cubic strontium zirconium antimonide (SrZrSb) (space group P2$_{1}$3, no. 198) was studied in ML-r²SCAN, where its bulk modulus equals 53 GPa. hexagonal intermetallic BaNbPd$_{3}$ (space group P6$_{3}$22, no. 182) was studied in ML-r²SCAN, where its bulk modulus equals 86 GPa. Within ML-r²SCAN, tetragonal intermetallic PdZrIr$_{2}$ (space group I4/mmm, no. 139) is found to have a bulk modulus of 254 GPa. Within ML-r²SCAN, Sr3Ga4Si4 (space group C2/m) is found to have a bulk modulus of 58 GPa. Within ML-r²SCAN, CaMg(SO4)2 (space group P-3m1) is found to have a bulk modulus of 80 GPa. Within ML-r²SCAN+rVV10, triclinic titanium zirconium oxide (Ti$_{7}$ZrO$_{16}$) (space group P1, no. 1) is found to have a bulk modulus of 204 GPa. Ge2Nb7N6 (space group P-6m2) was studied in ML-r²SCAN, where its bulk modulus equals 260 GPa. Within ML-r²SCAN, La3Ni4As4 (space group Immm) is found to have a bulk modulus of 108 GPa.